Machine-learning estimates, not calculations

Compound & Space group & System & Theory & Migration barrier [eV] \\
\hline
TiO$_{2}$ & P4$_{2}$/mnm & Ru$_\text{i}$ diffusion, rutile, q=+1 & ML-estimated r2SCAN meta-GGA & 1.39 \\
GaSb & F-43m & Ti migration by the interstitial mechanism, zinc-blende, charge +2 & ML-estimated r2SCAN meta-GGA & 1.26 \\
WSe$_{2}$ & P6$_{3}$/mmc & Zr$_\text{i}$ diffusion, bulk 2H, q=+2 & surrogate r2SCAN meta-GGA & 1.72 \\
HfSiO$_{4}$ & I4$_{1}$/amd & vacancy-mediated phosphorus diffusion on the oxygen sublattice, zircon-type, q=+3 & surrogate r2SCAN meta-GGA & 2.54 \\
ZnS & F-43m & Ag migration by the interstitial mechanism, zinc-blende, charge +2 & ML-predicted r2SCAN meta-GGA & 0.49 \\
CoSi2 & Fm-3m & Lu migration by the vacancy mechanism, fluorite-type, on Si's site, paired with a vacancy of Si & surrogate r2SCAN meta-GGA & 2.28 \\
BN & P6$_{3}$/mmc & Cr$_\text{i}$ diffusion, hexagonal, q=+1 & estimated r2SCAN meta-GGA & 0.42 \\
AlN & P63mc & Li migration by the vacancy mechanism, wurtzite, on Al's site, paired with a vacancy of Al, charge -5 & surrogate r2SCAN meta-GGA & 2.08 \\